Estimated by a model fitted to DFT

Task: estimate the ML-r²SCAN+rVV10 result for HgCdTe2(001) (P-4m2) [zincblende (100)]/BN(0001) (P6_3/mmc).
Answer: work of separation 0.3 J/m²

Task: estimate the ML-r²SCAN+rVV10 result for NbN(10-10) (P-6m2)/Ni3Se2(10-11) (R32).
Answer: work of separation 1.29 J/m²

Q: What does ML-r²SCAN+rVV10 give for NiSi2(111) (Fm-3m)/Bi2Te2S(0001) (R-3m) (remark: this method failed a lab check: work of separation)?
A: The work of separation is 0.42 J/m².

Task: estimate the ML-r²SCAN+rVV10 result for P63/mmc Zr(10-11) on R-3m CdCl2(0001) (remark: this method failed a lab check: work of separation).
Answer: work of separation 2.01 J/m²

Q: What does ML-r²SCAN+rVV10 give for Fe4N(100) (Pm-3m)/PbClF(001) (P4/nmm) (remark: this method failed a lab check: work of separation)?
A: The work of separation is 0.97 J/m².

Task: estimate the ML-r²SCAN+rVV10 result for ZrTe(10-10) (P-6m2)/CoSi2(110) (Fm-3m).
Answer: work of separation 1.07 J/m²

Task: estimate the ML-r²SCAN+rVV10 result for Pd(100) (Fm-3m)/ThN(100) (Fm-3m).
Answer: work of separation 3.77 J/m²

Task: estimate the ML-r²SCAN+rVV10 result for TaIrTe4(001) (Pmn2_1)/As2S3(010) (P2_1/c) (remark: this method failed a lab check: work of separation).
Answer: work of separation 0.25 J/m²

Task: estimate the ML-r²SCAN+rVV10 result for Cr3Si(110) (Pm-3n)/NdSb(100) (Fm-3m).
Answer: work of separation 2.71 J/m²

Q: What does ML-r²SCAN+rVV10 give for HoTl(110) (Pm-3m)/TaC(100) (Fm-3m)?
A: The work of separation is 2.12 J/m².

Q: What does ML-r²SCAN+rVV10 give for FePt(101) (P4/mmm)/AgScO2(0001) (R-3m) (remark: this method failed a lab check: work of separation)?
A: The work of separation is 1.84 J/m².

Q: What does ML-r²SCAN+rVV10 give for PaAs(100) (Fm-3m)/CoGa(111) (Pm-3m)?
A: The work of separation is 3.5 J/m².

Q: What does ML-r²SCAN+rVV10 give for ZnSnP2(110) (I-42d)/LaCrO3(001) (Pnma)?
A: The work of separation is 1.57 J/m².

Q: What does ML-r²SCAN+rVV10 give for Pnma Sr2Ge(001) on I4/mmm Rb2HgO2(101)?
A: The work of separation is 0.84 J/m².

Q: What does ML-r²SCAN+rVV10 give for BaCeO3(010) (Pnma)/K2O(110) (Fm-3m)?
A: The work of separation is 1.27 J/m².

Q: What does ML-r²SCAN+rVV10 give for TiSi2(001) (Cmcm)/TaAs2(20-1) (C2/m)?
A: The work of separation is 2.42 J/m².